CuZn(110) on a silicon nitride (10−10) (α-silicon nitride structure) substrate; ML-r2SCAN+rVV10 (remark: this method failed a lab check); work of separation W_sep 1.93 J/m2
NbSn2 on top of gallium arsenide (110); ML-r2SCAN with HSE06 band edges (remark: this method failed a lab check); electron barrier height 0.73 eV
silica/Ti3Be interface; ML-r²SCAN (remark: a learned potential made the glass); ideal work of separation with unrelaxed surfaces 3.33 J/m2
Y5Ge3 on top of zinc oxide (000-1); ML-r2SCAN with HSE06 band edges (remark: this method failed a lab check); electron barrier height 0.01 eV